# Approximate values from a learned model for known or invented materials (not first-principles results)

La2Mn2Ge2N (P-31m, #162) was studied in ML-r2SCAN, where its largest spin moment within a sphere equals 3.32 μB.